Estimates for ideal, clean interfaces

Q: What does ML-estimated r²SCAN+rVV10 give for AgMg(110) on top of cubic perovskite-type KMgF3(110) (remark: this method failed a lab check: a work of adhesion's change between two substrates)?
A: The interfacial cleavage energy is 0.7 J m⁻².

Task: estimate the ML-estimated r²SCAN+rVV10 result for a GaN(110) (F-43m)/TiO2(100) (P42/mnm) stack.
Answer: work of separation (WoS) 0.6 J m⁻²

Task: estimate the ML-estimated r²SCAN+rVV10 result for Im-3m K(100) on I4/mmm In(001).
Answer: work of separation (WoS) 0.8 J m⁻²

Q: What does ML-estimated r²SCAN+rVV10 give for a La(0001) (P63/mmc)/ZrNi3(10-11) (P63/mmc) stack?
A: The work of separation (WoS) is 3.7 J m⁻².

Q: What does ML-estimated r²SCAN+rVV10 give for I4/mmm In(110) on P4/mmm CoPt(001)?
A: The work of separation (WoS) is 2.9 J m⁻².

Q: What does ML-estimated r²SCAN+rVV10 give for an In(101) (I4/mmm)/BiVO4(001) (Pbcn) stack (remark: this method failed a lab check: work of separation)?
A: The work of separation (WoS) is 0.6 J m⁻².

Task: estimate the ML-estimated r²SCAN+rVV10 result for an AuSn(0001) (P63/mmc)/BAs(111)A (F-43m) stack (remark: this method failed a lab check: work of separation).
Answer: work of separation (WoS) 1.9 J m⁻²

Q: What does ML-estimated r²SCAN+rVV10 give for I4/mmm HfH2(112) on P41212 SiO2(001) (remark: this method failed a lab check: work of separation)?
A: The work of separation (WoS) is 2.4 J m⁻².

Task: estimate the ML-estimated r²SCAN+rVV10 result for Pm-3m ScPd3(111) on Pnma LaRhO3(110) (remark: this method failed a lab check: work of separation).
Answer: work of separation (WoS) 3 J m⁻²

Task: estimate the ML-estimated r²SCAN+rVV10 result for a Mn5Ge3(10-10) (P63/mcm)/C(110) (Fd-3m) stack (remark: this method failed a lab check: work of separation).
Answer: work of separation (WoS) 3.5 J m⁻²

Q: What does ML-estimated r²SCAN+rVV10 give for a Tc(10-10) (P63/mmc)/MnSb(10-11) (P63/mmc) stack?
A: The work of separation (WoS) is 3.3 J m⁻².

Q: What does ML-estimated r²SCAN+rVV10 give for an Ag(110) (Fm-3m)/CoGe(100) (C2/m) stack?
A: The work of separation (WoS) is 2 J m⁻².

Q: What does ML-estimated r²SCAN+rVV10 give for Fm-3m LaTe(100) on P42/mnm MgSb2O6(100) (remark: this method failed a lab check: work of separation)?
A: The work of separation (WoS) is 2.6 J m⁻².

Q: What does ML-estimated r²SCAN+rVV10 give for Fm-3m Ir(111) on R-3m BaSiF6(11-20) (remark: this method failed a lab check: work of separation)?
A: The work of separation (WoS) is 0.4 J m⁻².

Task: estimate the ML-estimated r²SCAN+rVV10 result for a FeSe2(010) (Pnnm)/Sm2O2Te(103) (I4/mmm) stack.
Answer: work of separation (WoS) 0.7 J m⁻²

Q: What does ML-estimated r²SCAN+rVV10 give for Ti(0001) on top of FeB-type HfSi(111) (remark: this method has passed no lab check, and failed one on pairs that react)?
A: The interfacial cleavage energy is 4.1 J m⁻².

Task: estimate the ML-estimated r²SCAN+rVV10 result for a Mo(100) (Im-3m)/V2AlC(0001) (P63/mmc) stack.
Answer: work of separation (WoS) 5 J m⁻²

Q: What does ML-estimated r²SCAN+rVV10 give for Fm-3m HoS(100) on P42/mbc PdSe(001) (remark: this method failed a lab check: work of separation)?
A: The work of separation (WoS) is 1.7 J m⁻².

Task: estimate the ML-estimated r²SCAN+rVV10 result for Fm-3m Pb(100) on I4/m Nb4N5(100).
Answer: work of separation (WoS) 1.2 J m⁻²

Q: What does ML-estimated r²SCAN+rVV10 give for a Pd4Se(110) (P-421c)/YSi2(101) (I41/amd) stack?
A: The work of separation (WoS) is 3.9 J m⁻².

Q: What does ML-estimated r²SCAN+rVV10 give for a WSi2(001) (I4/mmm)/V5Si3(100) (I4/mcm) stack?
A: The work of separation (WoS) is 4.9 J m⁻².

Task: estimate the ML-estimated r²SCAN+rVV10 result for a MgB2(10-11) (P6/mmm)/B(10-11) (R-3m) stack (remark: this method failed a lab check: work of separation).
Answer: work of separation (WoS) 3.1 J m⁻²

Q: What does ML-estimated r²SCAN+rVV10 give for Fm-3m ThSe(100) on Pnma AlO2H(100) (remark: this method failed a lab check: work of separation)?
A: The work of separation (WoS) is 0.8 J m⁻².

Task: estimate the ML-estimated r²SCAN+rVV10 result for a NaBr(100) (Fm-3m)/SrF2(111) (Fm-3m) stack.
Answer: work of separation (WoS) 0.3 J m⁻²

Q: What does ML-estimated r²SCAN+rVV10 give for P63/mmc VP(10-10) on I4/mmm Sr2TiO4(001) (remark: this method failed a lab check: work of separation)?
A: The work of separation (WoS) is 0.4 J m⁻².

Q: What does ML-estimated r²SCAN+rVV10 give for a TiSi2(001) (Cmcm)/Sr2Sn(101) (Pnma) stack (remark: this method failed a lab check: work of separation)?
A: The work of separation (WoS) is 1.4 J m⁻².

Task: estimate the ML-estimated r²SCAN+rVV10 result for a Ru2B3(10-10) (P63/mmc)/TaS2(0001) (P63/mmc) stack.
Answer: work of separation (WoS) 1.9 J m⁻²

Q: What does ML-estimated r²SCAN+rVV10 give for a Fe(110) (Im-3m)/TeO2(100) (P41212) stack (remark: this method failed a lab check: work of separation)?
A: The work of separation (WoS) is 1.5 J m⁻².

Q: What does ML-estimated r²SCAN+rVV10 give for TiN(001) on top of wolframite-type MgWO4(010) (remark: this method failed a lab check: a work of adhesion's change between two substrates)?
A: The interfacial cleavage energy is 0.8 J m⁻².

Task: estimate the ML-estimated r²SCAN+rVV10 result for a Cu3NbSe4(100) (P-43m)/Pb2ZrTiO6(110) (I4mm) [perovskite (100)] stack.
Answer: work of separation (WoS) 0.9 J m⁻²

Q: What does ML-estimated r²SCAN+rVV10 give for Fm-3m Li2S(111) on P-3m1 MgAl2C2(0001)?
A: The work of separation (WoS) is 0.4 J m⁻².

Q: What does ML-estimated r²SCAN+rVV10 give for a NbN(10-12) (P-6m2)/NbIr(100) (P4/mmm) stack?
A: The work of separation (WoS) is 5.2 J m⁻².